melt-quenched amorphous Si0.5Ca0.26Y0.24O0.83N0.53 was studied in ML-r2SCAN+rVV10 (remark: a learned potential made the glass), where its Young's modulus E equals 109 GPa.

B4H16NaYb (space group C2/c) was studied in ML-r2SCAN meta-GGA, where its estimated E_gap equals 0.9 eV.

B4H5C4O4F (space group P21/m) was studied in ML-r2SCAN+rVV10 (remark: without LO-TO splitting), where its highest optical phonon frequency at Γ equals 3224 cm^-1.

Within ML-r2SCAN meta-GGA, the crystalline NbTaC2/a-Al2O3 interface, with 7 O/nm² at the interface (remark: a learned potential made the glass; this method failed a lab check) is found to have a metal gate effective work function of 4.5 eV.

Within ML-r2SCAN meta-GGA, melt-quenched amorphous Si0.8Ca0.2O0.54N0.84 (remark: a learned potential made the glass) is found to have a static k value of 9.

Pnma LaGaO3(001) on Fm-3m CaF2(110), fit 2 was studied in ML-r2SCAN+rVV10 with HSE06 band edges, where its VBO (LaGaO3 − CaF2) equals 2.9 eV.

Within ML-r2SCAN meta-GGA, Sn and Co on each other's sites in Co2Sn9Sr (space group P6/mmm) (charge: 0) is found to have a formation energy of a close antisite pair of 2.6 eV.

The (33-1) surface of InAl2P3 (space group Cc) was studied in ML-r2SCAN meta-GGA, where its E_surf equals 0.9 J/m^2.

Within ML-r2SCAN meta-GGA, a dilute P solute in α-Ta is found to have a solution energy E_sol (elemental solute reference) of -0.7 eV.

Within ML-r2SCAN+rVV10 with HSE06 band edges, the Mg(0001)–orthorhombic perovskite-structured NaTaO3(120) interface is found to have an electron injection barrier of -0.3 eV.

Within ML-DFT (PBEsol), LaMo2Ti2 (space group P4/mbm) is found to have a bulk resistivity at room temperature of 71 micro-ohm cm.

Hg3MgTe4 (space group I-42m) was studied in ML-r2SCAN meta-GGA, where its high-frequency dielectric constant ε∞ (r2SCAN) equals 11.